Approximate values from a learned model for real and hypothetical materials (not simulated directly).

With ML-HSE06, we obtain for BeCl3Na (P-1) a birefringence δ of 0.03.
Calculations on F6GaTa (I-4) with ML-r2SCAN+rVV10 and HSE06 yield a birefringence δ of 0.02.
With ML-HSE06+D3, of the electrons alone, at long wavelengths, we obtain for S8VW (P1) a birefringence δ of 0.81.
Calculations on NiCr2HfO6 (R3) with ML-HSE06 yield a birefringence δ of 0.02.
Calculations on Co3Nb2O8 (Cmc21) with ML-HSE06 yield a birefringence δ of 0.05.
With ML-r²SCAN, we obtain for BaGe2O4Sr (R3m) a birefringence δ of 0.12.
With ML-r2SCANh, of the electrons alone, at long wavelengths, we obtain for Cr5O12Sc3 (Ia-3d) a birefringence δ of 0.00.
Calculations on Cl10I4Li5Mn4Rb (I-4) with ML-r2SCAN+U and HSE06 yield a birefringence δ of 0.03.
Calculations on AsCrO4Zn (P21) with ML-HSE06 yield a birefringence δ of 0.09.
With ML-HSE06, we obtain for SrFe(CO3)2 (P-1) a birefringence δ of 0.19.
With ML-r2SCAN0, of the electrons alone, at long wavelengths, we obtain for CrF32Fe4Ga7 (P1) a birefringence δ of 0.01.
Calculations on Ge4N7SrYb (P63mc) with ML-HSE06 yield a birefringence δ of 0.01.
Calculations on Ag2Ga2Se3S (C2) with ML-HSE06 yield a birefringence δ of 0.05.
With ML-r2SCAN and HSE06, we obtain for Cs7Yb7TmSc3O20 (Cm) a birefringence δ of 0.04.
With ML-HSE06+D3, of the electrons alone, at long wavelengths, we obtain for ThZrCd2Hg2Se10 (P21/c) a birefringence δ of 0.26.
Calculations on Rb12SmY3F24 (P1) with ML-HSE06 yield a birefringence δ of 0.00.
Calculations on Ca2Ge2Li2RaSe2Te4 (R-3m) with ML-r2SCAN, of the electrons alone, at long wavelengths yield a birefringence δ of 0.54.
With ML-HSE06, we obtain for Br3Cs3Mo2O6 (P-42m) a birefringence δ of 0.03.
With ML-HSE06, we obtain for Ba2Cu2NdO7Tl (P4/mmm) a birefringence δ of 0.15.
Calculations on Al4H12O3Zn3 (Cmc21) with ML-HSE06 yield a birefringence δ of 0.04.
Calculations on Ba3Cr2O15Ti3Tl2 (Cmmm) with ML-HSE06 yield a birefringence δ of 0.05.
With ML-HSE06, we obtain for MoO6W (P31) a birefringence δ of 0.14.
Calculations on F4GeK2 (Cccm) with ML-r2SCAN+U and HSE06 yield a birefringence δ of 0.06.
Calculations on CsGdSe3Zn (Cmcm) with ML-r2SCAN and r2SCAN+rVV10 yield a birefringence δ of 0.34.
Calculations on Bi3ClO4 (P2/c) with ML-HSE06 yield a birefringence δ of 0.10.
Calculations on F6InRhV (P312) with ML-HSE06 yield a birefringence δ of 0.08.
With ML-HSE06, of the electrons alone, at long wavelengths, we obtain for HfMo2O8 (C2/c) a birefringence δ of 0.10.
With ML-HSE06, we obtain for BaCr2La2S7 (I4/mmm) a birefringence δ of 0.09.
Calculations on ZnGaSnAs3 (P21) with ML-HSE06 yield a birefringence δ of 0.04.
With ML-r²SCAN, we obtain for Ag2CaP2Sr (P-3m1) a birefringence δ of 0.63.
With ML-HSE06, we obtain for In2La2O12ScSm (C2/c) a birefringence δ of 0.10.
Calculations on BaBe2O10Pr4Sr (P21) with ML-HSE06 yield a birefringence δ of 0.03.